Estimates, from a fitted model

Columns: ML-estimated Debye temperature [K]; ML-estimated atomic volume [Å³]; ML-estimated melting point [kelvins]
Lu1 Pt5 Sn2 | 222 17.7 1743
Tl1 Yb1 Zn4 | 220 19.3 955
TmNi2Si0.6Ga1.4 | 310 15.2 1458
PtI2 | 120 32 798
Li1 Si3 Ti2 Y1 | 501 16.8 1771
Mg3 Mn1 Rh1 | 342 17.9 1091
Ca1 Li2 Ni1 O8 P2 | 597 10.7 1464
Mo3Sb5.7Te1.3 | 275 23 1476
Cl3 Co1 Na1 | 212 23 683
Nb1 Ni1 Si1 | 476 13.5 2049
LaO13 | 242 15.2 491
LaMn0.9V0.1As3 | 268 21 1407
cubic K4 S4 Sn1 (space group P-43n) | 199 31 1037
Fe3 Sb7 | 324 21 1132
cubic Nb1 Pt1 Zr1 (space group Im-3m) | 254 18.3 2117
CrBiPbO4 | 274 14.7 1411
Rh3 Zn14 | 333 14.4 1070
Se4 Y3 | 261 25 1967
KCo0.02Fe1.98As2 | 229 20 1294
Bi4 O17 Sr8 | 349 15.7 1803
I1 Sn1 | 131 37 577
P2 Ru2 Tb1 | 375 15.5 2090
orthorhombic F3 Li2 O2 Ta1 (space group Pna21) | 401 11.0 1092
Au1 Cu4 La1 | 249 16.1 1325